Estimates for ideal, clean interfaces

ML-r2SCAN+rVV10 gives Pm-3m Ti3InN(100) on Fd-3m Ge(100) (remark: this method failed a lab check: work of separation) a W$_{sep}$ of 3.57 J m-2. ML-r2SCAN+rVV10 gives F-43m CuBr(111)A on P4/nmm LaOF(101) a W$_{sep}$ of 0.7 J m-2. ML-r2SCAN+rVV10 predicts that the IrO$_{2}$(110) [P4$_{2}$/mnm]/AgYTe$_{2}$(100) [P-42$_{1}$m] interface (remark: this method failed a lab check: work of separation) has a W$_{sep}$ of 2.05 J m-2. ML-r2SCAN+rVV10 gives P21212 Pd7Se4(010) on I4/mmm Ba2HfS4(110) (remark: this method failed a lab check: work of separation) a W$_{sep}$ of 1.25 J m-2. ML-r2SCAN+rVV10 gives Pm-3m HoRh(111) on P4/nmm PbClF(001) (remark: this method failed a lab check: work of separation) a W$_{sep}$ of 1.16 J m-2. ML-r2SCAN+rVV10 predicts that the Ca$_{4}$Bi$_{2}$O(001) [I4/mmm]/BaGeF$_{6}$(01-12) [R-3m] interface has a W$_{sep}$ of 0.64 J m-2. ML-r2SCAN+rVV10 gives the CuAu$_{3}$(111) [Pm-3m]/ThOTe(001) [P4/nmm] interface (remark: this method failed a lab check: work of separation) a W$_{sep}$ of 0.78 J m-2. ML-r2SCAN+rVV10 gives the TbN(100) [Fm-3m]/MgMoO$_{4}$(110) [C2/m] interface a W$_{sep}$ of 1.03 J m-2.